Source of all values: a machine-learned model estimating the named method's output, not calculations or measurements. Some random noise has been added.

The relaxed adhesion energy (work per area to split the interface, minimized over which surface keeps the impurity) obtained with estimated r²SCAN+rVV10 for Pt(001) on Pd-terminated PdCoO₂(0001) (delafossite structure) with 12.2 atoms of H per square nanometre between them (remark: this method has passed no lab check, and failed one on pairs that react) is 3.4 J/m².
The value we adopt for the estimated r2SCAN interfacial work of separation of Sn(100)/CaF₂(111) (fluorite structure) with 1.08 ML of Mn between film and substrate (remark: not checked against measurements) is about 0.4 J/m².
We consider a film of Pt(111) on Ti-terminated Ti₂AlC(0001) (211 MAX structure) with N at 3.5 atoms per nm² at the interface (remark: not checked against measurements), for which the estimated r2SCAN relaxed separation work is 3.5 J/m².
According to estimated r²SCAN+rVV10, the film-substrate work of separation (including relaxation, with the impurity remaining on the surface where it is more stable) for the Ca(111)/Al-terminated Ti₂AlC(0001) (211 MAX structure) junction incorporating an amount of F equivalent to 1.29 ML (remark: this method has passed no lab check, and failed one on pairs that react) equals about 1.1 J/m².
We consider S-terminated Ti₂SC(0001) (211 MAX structure) coated with Sb(0001), with Cl at a coverage of 2.14 ML at the boundary (remark: not checked against measurements), for which the estimated r2SCAN work of adhesion (energy per area to part the interface into relaxed surfaces, leaving the impurity where the energy is lower) is 0.2 J/m².
Going by estimated r²SCAN+rVV10, the work of separation for the Ag(111)/VSi₂(11-21) (C40 structure) stack with 1.9 atoms of B per square nanometre between the layers (remark: this method has passed no lab check, and failed one on pairs that react) should be about 2.1 J/m².
The estimated r2SCAN prediction for the relaxed separation energy per unit area of a layer of Y(0001) on a substrate of MgO(001) (rock salt structure) with an amount of O equivalent to 1.25 ML sandwiched between them (remark: not checked against measurements) is about 0.6 J/m².
For Cd(0001) in contact with B-terminated AlB₂(0001) (aluminium diboride structure) across an interface containing Si at 12.9 atoms per nm² (remark: not checked against measurements), the estimated r2SCAN impurity-modified work of separation is about 0.46 J/m².
According to estimated r2SCAN, the relaxed work of separation for Ru(0001) on HfO₂(111) (baddeleyite structure) with S at 4.1 atoms per nm² where the two meet (remark: not checked against measurements) equals about 0.1 J/m².
The relaxed film-substrate work of separation obtained with estimated r2SCAN for the Cu(111)/La₂SiO₅(100) (X1 oxyorthosilicate structure) interface after the addition of 0.72 ML of H (remark: not checked against measurements) is about 0.56 J/m².
Estimated r2SCAN puts the relaxed work of separation (cost per unit area of detaching the film, with the impurity on the more favourable face) for an overlayer of Mg(0001) on LiF(110) (rock salt structure) with a sheet density of 1.3e15 Cl atoms per cm² at the buried interface (remark: not checked against measurements) at about 0.5 J/m².
With estimated r2SCAN, the relaxed film-substrate work of separation for Al₂SiO₅(001) (andalusite structure) covered first with H at 12.3 atoms per nm² and then with Pt(111) (remark: not checked against measurements) is 0.4 J/m².
Based on estimated r²SCAN+rVV10, the relaxed adhesion energy (work per area to split the interface, minimized over which surface keeps the impurity) for RhSi(001) (FeSi structure) covered first with a sheet density of 4.6e14 Cl atoms per cm² and then with Cu(111) (remark: this method has passed no lab check, and failed one on pairs that react) is estimated at about 0.66 J/m².
The entry for Bi(0001) on Mo-terminated SrMoO₃(001) (cubic perovskite structure) with 1.83 ML of O trapped beneath the film (remark: this method has passed no lab check, and failed one on pairs that react) records the estimated r²SCAN+rVV10 work of separation after relaxation as 0.79 J/m².
Estimated r2SCAN predicts the relaxed film-substrate work of separation for the interface between Au(001) and VB(111) (CrB structure) containing B at a dose of 1.9e14 cm^-2 (remark: not checked against measurements) to be about 2.7 J/m².
The estimated r²SCAN+rVV10 prediction for the film-substrate work of separation (including relaxation, with the impurity remaining on the surface where it is more stable) of the Pt(111)/YOF(0001) (rhombohedral oxyfluoride structure) boundary decorated with H at a coverage of 1/4 ML (remark: this method failed a lab check: a work of adhesion's change between two substrates) is 0.45 J/m².
Using estimated r²SCAN+rVV10, we find that the work of separation (relaxed, with the impurity staying on whichever surface gives the lower energy) for the Au(001)/MoO₂(010) (tugarinovite structure) interface after the addition of C at an areal density of 10.5 nm^-2 (remark: this method has passed no lab check, and failed one on pairs that react) is about 0.5 J/m².
Question: For Ga(010) on MgF₂(100) (rutile structure) with F at a dose of 1.3e15 cm^-2 trapped beneath the film (remark: not checked against measurements), what is the separation energy per unit area (after relaxation, impurity kept on the side that minimizes the energy) in estimated r2SCAN? Answer: about 0.22 J/m².
